None of the values below was calculated or measured; each is a machine-learned estimate of what the named method would yield. Some random noise has been added.

Using ML-estimated r2SCAN, we find that the interface segregation energy (lowest-energy interface site minus semiconductor bulk site) for the Pt (fcc)/Ge(111) interface with Si on the Ge sublattice (remark: an idealized interface) is -0.83 eV.
Here the segregation energy (minimum dopant energy over interface sites minus its energy within the semiconductor) for amorphous Al2O3 on Si(001) with a single Ni interstitial at the interface (remark: an idealized interface; a learned potential made the glass) is given by ML-estimated r2SCAN as about -0.2 eV.
Within the ML-estimated r2SCAN approximation, the interface segregation energy (lowest-energy interface site minus semiconductor bulk site) for the Ta interstitial located at the Si(110)/Er3Si5 boundary (remark: an idealized interface) takes the value -2.9 eV.
For a single Co interstitial in the interfacial region of amorphous Ba0.8La0.2O1.1/Si(001) (remark: an idealized interface; a learned potential made the glass), the ML-estimated r2SCAN solute segregation energy (energy with the dopant at its preferred interface site less that with it in the semiconductor) is -1.0 eV.
Going by ML-estimated r2SCAN, the segregation energy (best interface site versus semiconductor bulk, negative values favour pile-up) for Pt at an interstitial site at the junction of La3In and Si(001) (remark: an idealized interface) should be -3.4 eV.
This section concerns the S_i defect at the interface of YRh2 on Si(001) (remark: an idealized interface), whose segregation energy (energy change on moving the dopant from inside the semiconductor to its most stable interface site) in ML-estimated r2SCAN is -1.95 eV.
Our ML-estimated r2SCAN estimate of the dopant segregation energy for Sn on a host lattice site at the junction of SrSi (relaxed from COD 1538529) and Si(110) (remark: an idealized interface) is about -0.6 eV.
The segregation energy (dopant energy at the best interface site minus that inside the semiconductor) for substitutional B on the Ge site at the boundary between Ge(001) and a film of alpha-FeSi2 (remark: an idealized interface), according to ML-estimated r2SCAN, is -1.2 eV.
Here the dopant segregation energy (positive if the dopant prefers the semiconductor interior to every interface site) for one Mn atom in an interstitial position placed at the amorphous La0.6Al0.4O1.5-on-Ge(001) interface (remark: an idealized interface; a learned potential made the glass) is given by ML-estimated r2SCAN as -1.9 eV.
We report the ML-estimated r2SCAN interface segregation energy (referenced to the dopant inside the semiconductor, negative if the best interface site attracts it) for the amorphous Al2Si2O7/Ge(001) interface with one B atom in place of a host Ge atom (remark: an idealized interface; a learned potential made the glass) as -2.8 eV.
Turning to B at an interstitial site at an interface site in the YPb2 (relaxed from COD 1523371)/Si(111) stack (remark: an idealized interface), the ML-estimated r2SCAN segregation energy (dopant energy at the best interface site minus that inside the semiconductor) amounts to -2.3 eV.
According to ML-estimated r2SCAN, the interfacial segregation energy for the Se_Ge substitutional defect where amorphous HfO2 meets Ge(001) (remark: an idealized interface; a learned potential made the glass) equals about -1.3 eV.
Modelling the O interstitial located at the SiGe(001)/CaBi2 boundary (remark: an idealized interface) with ML-estimated r2SCAN, one finds that the segregation energy (dopant energy at the best interface site minus that inside the semiconductor) is -2.5 eV.
For an interstitial H atom at the interface that Si(111) forms with Ir (fcc) (remark: an idealized interface), we find the ML-estimated r2SCAN dopant segregation energy to be about -1.4 eV.
